Estimates from a network trained on simulations for real and hypothetical materials.

Calculations on a-SiTeS (atomic ratio Si:Te:S = 22:63:15) with ML-r²SCAN with HSE06's shift (remark: a learned potential made the glass; this method failed a lab check) yield a predicted Tauc-plot optical bandgap of 0.9 eV. With ML-r²SCAN with HSE06's shift, we obtain for a-Al21Si8.7Ti4.7W1.8O63.8 (remark: a learned potential made the glass; this method failed a lab check) a predicted Tauc-plot optical bandgap of 4.4 eV. Calculations on amorphous Ti42Hf34Ni24 oxide with ML-r²SCAN with HSE06's shift (remark: a learned potential made the glass; this method failed a lab check) yield a predicted Tauc-plot optical bandgap of 4.1 eV. With ML-r²SCAN with HSE06's shift, we obtain for a-Si–W–O–N (20.5 at.% Si, 13.7 at.% W, 33.6 at.% O and 32.3 at.% N) (remark: a learned potential made the glass; this method failed a lab check) a predicted Tauc-plot optical bandgap of 3.3 eV.